# Output of a DFT surrogate for known or invented materials

Formula	Space group	Theory	Rigidity modulus [GPa]
monoclinic NbTeBr3	C2/c	ML-r2SCAN+rVV10	8